Estimates, from a fitted model

ML-estimated polycrystalline Young's modulus [gigapascals]
SrFe1.6Ni0.4As2 is 90
Hf0.1Ti0.9 is 120
Sb1.7Ni2.3In0.95 is 135
La2NbTaO8 is 152
Au0.55Co0.45 is 135
Fe0.17Co0.83Sn is 172
Ti0.9In0.1 (P63/mmc) is 128
Y2HfCdGe3 is 136
TiIn0.55N0.45 is 201
TaV5 (F-43m) is 115
Si2B2O7 is 151
Cu9Co3Tb2P7 is 164
NbPt is 330
K0.9Cs0.1F is 39.3
In3AlCN is 130
CuNdRbTe3 is 36.6
Zn3Ni2Pt9 is 209
Ti0.66W0.34C is 523
Li2MgSi is 83
TbCr0.037Ni0.703Bi1.9 is 78
Fe3.1Ge0.9C0.95 is 238
AlBN is 318
Ti3Si0.13Ge0.87C2 is 319
CZn5 (R32) is 103
Sn2Er7Cl12N is 46.2
Hf2.66Ni2Sn0.34 is 184
Ti0.89Nb0.11C is 471
CaO2 is 138
Fe3.6Ge0.4N0.95 is 190
LaSb3 (Pm-3m) is 71
ZrTiTaHfYbC5 is 359
ReGe2 is 280